# Estimates from a network trained on simulations

[ML-DFT (r2SCAN)] S8InOs4 (C2/m): resistivity at 300 K = 175 μΩ cm
[ML-hybrid DFT (HSE06)] Cu2AgGeSe4 (P-42m): predicted band gap = 0.00 eV
[ML-r²SCAN+rVV10] (31-1)-oriented HgRbCl3 surface (C2/m): surface energy = 0.21 J/m²
[ML-r²SCAN+rVV10] ordered Cs2Te0.5Se0.5 (P4/mmm): bulk modulus = 12.9 GPa